Surrogate-model predictions

Fm-3m HfN(100) on I4/mmm VNi3(001) was studied in ML-predicted r2SCAN+rVV10, where its work of separation equals 3.43 J m-2. a CsBr(100)/PbClF(001) junction was studied in ML-predicted r2SCAN+rVV10, where its work of separation equals 0.27 J m-2.